Estimates, from a fitted model

For each compound: ML-estimated lattice constant a [angstroms]; ML-estimated formation enthalpy [eV/at.]; ML-estimated bulk modulus [gigapascals]; ML-estimated shear modulus G [GPa]
HoNi2C2 (I4/mmm): 3.570, -0.38, 170, 74
LaCu1.25Re0.4As1.6 (I4/mmm): 4.507, -0.78, 90, 47.3
BaGaGeF (P3m1): 4.293, -1.82, 55, 28.7
As10Te3 (R-3m): 4.186, -0.03, 46, 24.0
LiIn2Ni (Fm-3m): 6.231, -0.33, 80, 36.3
KSmSe2 (R-3m): 4.261, -1.99, 38, 23.4
Rh3Zn2S2 (R-3m): 6.55, -0.56, 130, 54
H8PtN4Se2I2 (P43212): 8.52, -0.09, 15, 7.2
GdGa2Pt5 (I4/mmm): 4.233, -0.81, 180, 60
Co2Fe0.2Cr0.8Si (Fm-3m): 5.818, -0.38, 230, 103
K0.92Rb0.08ZnF3 (Pm-3m): 4.132, -2.87, 77, 38.3
K3Ta3Ge2O13 (P-62m): 9.77, -2.62, 110, 58
PrMgNi2 (Fm-3m): 6.32, -0.27, 68, 25.6
La0.7Tb0.3PO4 (I41/amd): 7.52, -3.41, 130, 54
SmCu7.7Al4.3 (I4/mmm): 8.25, -0.29, 120, 63
Li6PSe5I (F-43m): 10.06, -1.10, 27, 12.1